| compound | symmetry | system | functional | result |
|---|---|---|---|---|
| HgAg2I2 | R-3m, No. 166 | - | ML-r2SCAN+rVV10 | shear modulus 5.2 GPa |
| RhGaO3 | Pnma, No. 62 | (010)-oriented surface, from the bulk band edges | ML-r²SCAN | ionization energy 6.15 eV |
| Al10Te3O24 | Pmmn, No. 59 | (011)-oriented surface | ML-RPBE | adsorption energy of Cl by RPBE 0.51 eV |
| Au2P2S6 | C2/c, No. 15 | (20-1)-oriented surface | ML-r²SCAN | ionization energy 5.94 eV |